MgSc2VO6 (Pbcn) by ML-HSE06 => predicted band gap E$_{g}$ 2.9 eV